{"compound": "Ce2Gd3Mg4Zn6O20", "space_group": "P-1", "method": "ML-r2SCAN", "mean linear thermal expansion at 300 K [ppm/K]": 9}
{"compound": "LaYTiCoHg", "space_group": "Immm", "method": "ML-r²SCAN, quasi-harmonic to first order", "mean linear thermal expansion at 300 K by r2SCAN [10⁻⁶/K]": 10}